Surrogate-model predictions

Within surrogate HSE06, the Oᵢ-Mnᵢ complex in α-Al₂O₃ [R3̄c, no. 167] (remark: shallow levels aren't counted) is found to have a transition level above valence band (0/-1) of 4.59 eV. Within ML-estimated HSE06, P on O's site next to a vacancy of Si in α-quartz SiO2 [P3221] (remark: shallow levels aren't counted) is found to have a transition level above valence band (+3/+1) of 2.2 eV.